Estimates for ideal, clean interfaces

According to ML-estimated r²SCAN+rVV10, P-3m1 Co2AlSi2(0001) on F-43m AlAs(110) (remark: this method failed a lab check: work of separation) has an interfacial work of separation of 1.3 J/m². According to ML-estimated r²SCAN+rVV10, Cc Cu2SnS3(010) on Fm-3m KF(100) has an interfacial work of separation of 0.5 J/m². According to ML-estimated r²SCAN+rVV10, Ta (110)/B-type pentoxide-structured Ta2O5 (111) (remark: this method failed a lab check: a work of adhesion's change between two substrates) has an interfacial work of separation of 2.3 J/m². At the ML-estimated r²SCAN+rVV10 level, a fcc Al (110)/cubic MgPd (110) junction shows an interfacial work of separation of 2.3 J/m².